Estimates from a network trained on simulations (not calculations)

1. Sn2AsS (R-3m): ML-r²SCAN+rVV10 bulk modulus 67 GPa
2. a-Ta₀.₃₈Si₀.₃₆Sr₀.₂₆O₁.₉₃: an ML model of a learned potential density 5.04 g/cm³
3. β-AlGa₀.₇₅In₀.₂₅O₃/β-Ga₂O₃ heterojunction (substrate: β-Al₀.₇₅Ga₁.₂₅O₃(001)): an ML model of a dielectric-dependent hybrid + spin-orbit coupling (remark: this method failed a lab check) hole barrier from the first layer into the second -0.10 eV
4. Pt₂RbS₃ (R3̄m, rhombohedral), Br atom occupying a S lattice site: ML-DD-RSH-CAM (remark: further charges may be stable) transition level above valence band (+1/0) 1.38 eV
5. AsBa₄Ni₂O₁₂Ru (R3m, rhombohedral), (112̄0) facet, from the bulk band edges: ML-r²SCAN ionization energy 5.08 eV
6. a-LaAlOxNy (La:Al = 55:45, O:N = 70:30): ML-r²SCAN with HSE06's shift (remark: a learned potential made the glass; this method failed a lab check) predicted Tauc gap 3.61 eV
7. β-Ga₁.₂₅Al₀.₇₅O₃/β-In₀.₅Al₁.₅O₃ heterojunction (substrate: β-Al₀.₂₅In₀.₂₅Ga₁.₅O₃(010)): an ML model of a dielectric-dependent hybrid + spin-orbit coupling (remark: this method failed a lab check) electron barrier from the first layer into the second 0.08 eV
8. Ba(110)–Ti-terminated PbTiO₃(100) (tetragonal perovskite type) interface: ML-r²SCAN+rVV10 with HSE06 band edges electron barrier 0.16 eV
9. AgAl₅Te₈ (C2, monoclinic), absolute temperature 300 K: ML-r²SCAN+rVV10 isotopically pure lattice thermal conductivity 2.86 W/(m K)
10. a-Si₀.₄₂Mg₀.₃₈Ti₀.₂O₁.₆₂: an ML model of a learned potential density 2.87 g/cm³
11. WP₂(010) [Cmc2₁] contact to Bi₂Te₃(0001) [R3̄m]: ML-r²SCAN+rVV10 with HSE06 band edges (remark: this method failed a lab check) electron barrier -0.56 eV
12. AuInZr (F4̄3m, cubic), C atom occupying an In lattice site: ML-HSE (remark: further charges may be stable) transition level above valence band (+1/0) 0.26 eV